Estimated by a model fitted to DFT

At the ML-r2SCAN+rVV10 level, Fm-3m Au(110) on P63/mmc Re(10-10) shows an interface separation energy of 3.24 J m-2.

According to ML-r2SCAN+rVV10, hexagonal MoN(10-10) grown on tetragonal NbAs(001) has an interface separation energy of 4.6 J m-2.

According to ML-r2SCAN+rVV10, orthorhombic K2PtS2(011) grown on tetragonal MgF2(100) has an interface separation energy of 0.32 J m-2.

According to ML-r2SCAN+rVV10, hexagonal Ti2InN(0001) grown on tetragonal Ga2Te5(100) (remark: this method failed a lab check: work of separation) has an interface separation energy of 2.71 J m-2.